Approximate values: calculated results with some random noise added.

Approximate PBE0 predicts the binding energy E_b (N_O¹⁻ + N_O¹⁻ → (N_O–N_O)²⁻, > 0 is attractive) for a pair made of N incorporated on the O sublattice and N incorporated on the O sublattice in theta-aluminum(III) oxide to be -0.69 eV.
In this work, the interface segregation energy with respect to a bulk-like site in In₀.₂₅Ga₀.₇₅N for substitutional Bi on the N site at the In₀.₂₅Ga₀.₇₅N/GaN(0001) interface (0.95×10¹⁴ cm⁻²) at the approximate r2SCAN meta-GGA level is about 0.05 eV.
Density functional theory with approximate HSE06 hybrid DFT puts the trap level E_t − E_v (3+/2+) for a pair made of interstitial C and an Al substitutional in carbon (No. 227) (remark: Al_C–C_i(+3) has rearranged away from the named sites; Al_C–C_i(+3) may not be converged; Al_C–C_i(+2) has rearranged away from the named sites) at 0.82 eV.
Entry for the GaAs₀.₀₆₂₅P₀.₃₇₅Sb₀.₅₆₂₅/Cd₀.₈₇₅Zn₀.₁₂₅S interface, (110) orientation, at the in-plane lattice constant of InP: approximate HSE06+SOC VBO (first layer − the second layer) = 1.67 eV.
Method: approximate r2SCAN meta-GGA; property: migration barrier along [0 0 1]; structure: Cl migration by the vacancy mechanism in GeO2 (P3121, α-quartz, on O's site, paired with a vacancy of O, charge +1); value: 3.27 eV.
Our approximate HSE06 hybrid DFT estimate of the metastable trap depth E_c − E_t (1+/0) for a pair made of Ti incorporated on the Zr sublattice and N incorporated on the O sublattice in monoclinic zirconium(IV) oxide (No. 14) is 3.28 eV.
Note that the approximate HSE06 hybrid DFT migration energy (E_m) for three-dimensional transport for Pt diffusing interstitially in zinc telluride (No. 216, zinc-blende, net charge 0) is about 0.71 eV.
Approximate HSE06 hybrid DFT trap level E_t − E_v (2+/1+) for a pair made of Si incorporated on the Hf sublattice and Al incorporated on the Zr sublattice in ordered Hf₀.₅Zr₀.₅O₂ (No. 7, ordered arrangement of the alloy atoms) (remark: the host may rearrange around Al_Zr–Si_Hf(+1); the host may rearrange around Al_Zr–Si_Hf(+2)): 1.29 eV.
